Estimates, from a fitted model

compound | ML-estimated ΔH_f [eV/atom]
SrH₂O₂, -2.0
Sn₂W, 0.10
La₀.₉₆Pr₀.₀₄H₁.₉, -0.72
RbHgBr₃, -1.2
KRh₅, 0.09
NaZnCl3 (space group Pnma), -1.7
Pb3Cl5, -1.2
GaBiF₆, -2.6
K₂Hg₃Mo₂SO₁₃, -1.6
TiFeSO₆, -2.1
MnCl₅, -0.9
K₆As₄Se₉, -0.8
CuGeF6, -2.4
Ge₂Ru, -0.27
ordered Ca₀.₆Sr₀.₄H₂, -0.62
CaCe12O19 (space group P63/mmc), -3.7
Na₃Re₂Br₃O₁₀, -1.5
CsI₆MnSc, -1.3
Cs6Cu3SnCl14, -1.7
ZnAsP, -0.30
Pr4Nd2O9, -3.7
ScNi3, -0.43
TbSCl, -2.5
MgH₂Br₂O, -1.5